Estimated by a model fitted to DFT

crystal, theory, remark, work of separation [J/m^2]
film of Ti6O(10-10) [P-31c] on TmTl(111) [Pm-3m], estimated r2SCAN+rVV10, -, 3.03
film of Ti(0001) [P63/mmc] on BiOF(001) [P4/nmm], estimated r2SCAN+rVV10, this method failed a lab check: work of separation, 2.55
Fd-3m ZnRh2O4(100) on F-43m NbRuSb(100), estimated r2SCAN+rVV10, -, 3.43
film of Sb(0001) [R-3m] on TiSi2(001) [Fddd], estimated r2SCAN+rVV10, -, 1
film of RuO2(101) [P42/mnm] on SnSe(100) [Pnma], estimated r2SCAN+rVV10, this method failed a lab check: work of separation, 0.9
film of PbTiO3(210) [P4mm] on BaZrN2(001) [P4/nmm], estimated r2SCAN+rVV10, -, 1.76
film of SnTe(100) [Fm-3m] on Cu2CdGeTe4(001) [I-42m], estimated r2SCAN+rVV10, -, 0.53
CoAl(110)/Ta3N5(110), estimated r2SCAN+rVV10, this method failed its lab check, 1.91
film of PdSi(111) [Pnma] on CaF2(111) [Fm-3m], estimated r2SCAN+rVV10, this method failed a lab check: work of separation, 0.4
film of TiO2(110) [P42/mnm] on Mg2Si(110) [Fm-3m], estimated r2SCAN+rVV10, -, 1.74
film of Cu2SiSe3(010) [Cc] on RbNdS2(10-11) [R-3m], estimated r2SCAN+rVV10, -, 0.44
film of Ni3Sn4(001) [C2/m] on SrN6(011) [Fddd], estimated r2SCAN+rVV10, this method failed a lab check: work of separation, 0.58
film of BaNb7O9(001) [P4/mmm] on TiC(100) [Fm-3m], estimated r2SCAN+rVV10, -, 2.62
I4/mmm ZrAl3(001) on Fm-3m LiI(100), estimated r2SCAN+rVV10, this method failed a lab check: work of separation, 0.29
film of LaRu2(100) [Fd-3m] on Nb3Sn(110) [Pm-3n], estimated r2SCAN+rVV10, -, 4.53
film of TiAlN2(110) [P4/mmm] [rock salt (100)] on NiSb(10-11) [P63/mmc], estimated r2SCAN+rVV10, -, 2.09
P63/mmc Ru(0001) on P63/mmc ScTe(10-10), estimated r2SCAN+rVV10, -, 1.76
film of SrS(100) [Fm-3m] on Mg2NF(101) [I41/amd], estimated r2SCAN+rVV10, -, 0.51
film of Zr2Se(100) [Pnnm] on Cu(110) [Fm-3m], estimated r2SCAN+rVV10, -, 2.03
film of BiOCl(001) [P4/nmm] on BaTiO3(11-20) [R3m], estimated r2SCAN+rVV10, -, 0.44
P-6m2 LiPd(0001) on Pm-3m TaIr3(111), estimated r2SCAN+rVV10, -, 3.87
film of FeAl6(001) [Cmcm] on V3B2(100) [P4/mbm], estimated r2SCAN+rVV10, -, 4.12
film of CuAl2(101) [I4/mcm] on Li3N(11-20) [P6/mmm], estimated r2SCAN+rVV10, this method failed a lab check: work of separation, 2.27
film of TiN(100) [Fm-3m] on KPrS2(0001) [R-3m], estimated r2SCAN+rVV10, this method failed a lab check: work of separation, 0.26
film of NaNO3(10-11) [R-3c] on Cu2ZnGeS4(001) [I-42m], estimated r2SCAN+rVV10, -, 0.37
film of RbH(110) [Fm-3m] on AlAs(110) [F-43m], estimated r2SCAN+rVV10, -, 1.22
film of SrNb4O6(001) [P4/mmm] on YGe3(001) [Cmcm], estimated r2SCAN+rVV10, -, 1.24
film of SrNb4O6(001) [P4/mmm] on Y5Ge3(10-10) [P63/mcm], estimated r2SCAN+rVV10, -, 2.2
film of Ba2ZnBi2(110) [Ibam] on SrF2(111) [Fm-3m], estimated r2SCAN+rVV10, -, 0.25
film of ScPd3(110) [Pm-3m] on PbTiO3(100) [P4mm], estimated r2SCAN+rVV10, this method failed a lab check: work of separation, 2.08
P-1 Te3SeO8(001) on P213 RuSi(110), estimated r2SCAN+rVV10, -, 2.13
P-3m1 MgO2H2(0001) on P4/nmm SnO(001), estimated r2SCAN+rVV10, -, 0.18